Values estimated by a neural network for materials that may not exist.

ML-HSE06, on the structure from r²SCAN run on SmAlO3 (Imm2) finished: high-frequency dielectric constant (HSE06) = 3.93
ML-PBE0 run on Y3Bi3S2O4F6 (Imm2) finished: predicted band gap E_g = 3.10 eV
ML-HSE06 hybrid DFT run on BaMg2P2 (P-3m1), potassium-on-barium substitution (KBa) (remark: further charges may be stable) finished: acceptor ionization energy (−/0) = 0.02 eV
ML-r²SCAN+rVV10 with HSE06 band edges run on spinel Y2MgSe4, fluorine-on-selenium substitution (FSe) (remark: further charges may be stable) finished: charge-state transition level (0/+) referenced to the VBM = 2.14 eV
ML-r²SCAN with HSE06 band edges run on Ga3ScP4 (P-43m), gallium self-interstitial (Ga_{i}) (remark: further charges may be stable) finished: charge-state transition level (0/+) referenced to the VBM = 2.15 eV
ML-r²SCAN+rVV10 with HSE06 band edges run on monolayer MoSSe (S side down) on Rh(110) (remark: this method failed a lab check) finished: n-type barrier height = 0.71 eV
an ML model of a dielectric-dependent hybrid + spin-orbit coupling run on β-Al0.25In0.5Ga1.25O3/β-Ga2O3 heterostructure, coherently strained to (010)-oriented β-Al0.75Ga1.25O3 (remark: this method failed a lab check) finished: ΔE_v (β-Al0.25In0.5Ga1.25O3 relative to β-Ga2O3) = 0.21 eV
ML-r²SCAN+rVV10 with HSE06 band edges run on α-W(110)/tetragonal Ca4As2O(001) (remark: this method failed a lab check) finished: n-type barrier height = 0.08 eV
ML-r²SCAN with HSE06 band edges run on ZrAg contact to Cd2SeTe(110) (remark: this method failed a lab check) finished: n-type barrier height = -0.28 eV
ML-r2SCAN meta-GGA run on Bi3GaO6 (Cmc21), (010) slab finished: DFT-r2SCAN OOH adsorption energy = 4.35 eV
ML-r²SCAN+rVV10 with HSE06 band edges run on K(110)/Hf-terminated SrHfO3(101) finished: n-type barrier height = 0.90 eV
ML-r2SCAN meta-GGA run on Cs2ZrI5Br (I4mm), (001) slab finished: E_vac − E_VBM = 5.78 eV
ML-BEEF-vdW, on RPBE's structures run on FeY (P4/mmm), (110) slab finished: O adsorption energy (BEEF-vdW) = -2.64 eV
ML-r²SCAN+rVV10 run on stannite CuZn2GaS4, neutral zinc vacancy defect (VZn), Zn-rich finished: ΔE_f = 2.99 eV
ML-r2SCAN meta-GGA run on SrCaSnAu3 (P4/nmm) finished: ω_p = 4.29 eV
ML-r2SCAN meta-GGA run on Ba3CaTiWO9 (P63mc) finished: high-frequency dielectric constant ε_∞ = 4.09
ML-r²SCAN+rVV10 run on C16H22Cl2O20P4Zn3 (P-1) finished: electron band mass = 12.9 m_e
ML-r²SCAN+rVV10 run on ordered CaSe0.75S0.25 (R3m), (11-20) slab finished: E_vac − E_VBM = 5.29 eV
ML-r²SCAN+rVV10 run on amorphous Nb11.6Al11.3Zr6.7Si3.7O66.7 (remark: a learned potential made the glass) finished: Young's modulus = 104 GPa
ML-r2SCAN meta-GGA run on amorphous Zn31.5W5.5Sn5O58 (remark: a learned potential made the glass) finished: static relative permittivity ε_r = 14.7
ML-r2SCAN meta-GGA run on interface between CoTl and a-Al2O3 (remark: a learned potential made the glass) finished: work of separation W_sep without relaxation = 0.28 J/m^2
ML-r²SCAN+rVV10 with HSE06 band edges run on Pm-3m AuZn(110) on Fm-3m HfO2(110), fit 2 (remark: this method failed a lab check) finished: n-type barrier height = 1.99 eV
ML-r2SCAN meta-GGA run on NiRu3Rh12 (P2/m) finished: bulk elastic modulus = 288 GPa
ML-r2SCAN meta-GGA run on YAl3 (Pm-3m), (111) slab finished: γ_surf = 1.19 J/m^2